Values estimated by a neural network for possibly hypothetical materials (not first-principles results):

ML-r²SCAN+rVV10 run on cubic BaO(100) deposited on cubic CuBr(110) (remark: this method failed a lab check) finished: interfacial work of separation = 0.56 J m-2
ML-r²SCAN+rVV10 run on P4/nmm SrHCl(001) on Cmc21 Al4CO4(110) (remark: this method failed a lab check) finished: interfacial work of separation = 0.45 J m-2
ML-r²SCAN+rVV10 run on tetragonal BaSe3(001) deposited on orthorhombic Ag3PSe4(010) (remark: this method failed a lab check) finished: interfacial work of separation = 0.40 J m-2
ML-r²SCAN+rVV10 run on I4/m Ti5Se4(110) on Fm-3m Rh(100) (remark: this method failed a lab check) finished: interfacial work of separation = 2.75 J m-2
ML-r²SCAN+rVV10 run on H-phase Ti2AlN(0001) deposited on hexagonal MoS2(0001) (remark: this method failed a lab check) finished: interfacial work of separation = 2.45 J m-2
ML-r²SCAN+rVV10 run on Pm-3m AuZn(100) on P2/c LuTaO4(010) (remark: this method failed a lab check) finished: interfacial work of separation = 0.70 J m-2
ML-r²SCAN+rVV10 run on tetragonal Ti5Si4(001) deposited on fluorite-type DyH2(111) (remark: this method failed a lab check) finished: interfacial work of separation = 2.15 J m-2
ML-r²SCAN+rVV10 run on cubic C(100) deposited on tetragonal CuGaS2(110), coincidence cell 2 (remark: this method failed a lab check) finished: interfacial work of separation = 2.40 J m-2
ML-r²SCAN+rVV10 run on defect chalcopyrite ZnAl2Se4(100) deposited on rhombohedral RbPrSe2(0001) (remark: this method failed a lab check) finished: interfacial work of separation = 0.23 J m-2
ML-r²SCAN+rVV10 run on D0a Cu3Al(001) deposited on orthorhombic Ge2ON2(100) (remark: this method failed a lab check) finished: interfacial work of separation = 2.79 J m-2
ML-r²SCAN+rVV10 run on orthorhombic Ru2Si(010) deposited on rhombohedral GeSb2Te4(0001) (remark: this method failed a lab check) finished: interfacial work of separation = 1.49 J m-2
ML-r²SCAN+rVV10 run on cubic SrTe(100) deposited on anti-K2NiF4-type Ca4P2O(001), coincidence cell 2 (remark: this method failed a lab check) finished: interfacial work of separation = 0.63 J m-2
ML-r²SCAN+rVV10 run on anti-ThCr2Si2-type La2BiO2(101) deposited on orthorhombic Bi2GeO5(100) (remark: this method failed a lab check) finished: interfacial work of separation = 1.42 J m-2
ML-r²SCAN+rVV10 run on I4/mmm Ba4As2O(101) on P63/mmc LaSeF(0001) (remark: this method failed a lab check) finished: interfacial work of separation = 1.20 J m-2
ML-r²SCAN+rVV10 run on trigonal SiTe2(0001) deposited on cubic ErAuSn(100) (remark: this method failed a lab check) finished: interfacial work of separation = 1.17 J m-2
ML-r²SCAN+rVV10 run on cubic CdSe(110) deposited on B1 KF(100) (remark: this method failed a lab check) finished: interfacial work of separation = 0.25 J m-2
ML-r²SCAN+rVV10 run on cubic TiN(100) deposited on cubic GeTe(111) (remark: this method failed a lab check) finished: interfacial work of separation = 0.77 J m-2
ML-r²SCAN+rVV10 run on R-3 MgPSe3(0001) on Fm-3m NaCl(100) (remark: this method failed a lab check) finished: interfacial work of separation = 0.20 J m-2
ML-r²SCAN+rVV10 run on orthorhombic BiTi8O7(010) deposited on hexagonal MoTe2(0001) (remark: this method failed a lab check) finished: interfacial work of separation = 0.65 J m-2
ML-r²SCAN+rVV10 run on CrSi2-type NbGe2(10-10) deposited on YCa2(110) (Fd-3m) (remark: this method failed a lab check) finished: interfacial work of separation = 2.62 J m-2
ML-r²SCAN+rVV10 run on orthorhombic CaB2O4(101) deposited on cubic perovskite RbCaF3(100) (remark: this method failed a lab check) finished: interfacial work of separation = 0.80 J m-2
ML-r²SCAN+rVV10 run on CuAu-type NbIr(100) deposited on hexagonal LaGa2(10-12) (remark: this method failed a lab check) finished: interfacial work of separation = 3.79 J m-2
ML-r²SCAN+rVV10 run on cubic Nb3Ge(110) deposited on cubic SiC2N4(100) (remark: this method failed a lab check) finished: interfacial work of separation = 2.46 J m-2
ML-r²SCAN+rVV10 run on orthorhombic NiSi(011) deposited on orthorhombic Bi2MoO6(110) (remark: this method failed a lab check) finished: interfacial work of separation = 1.56 J m-2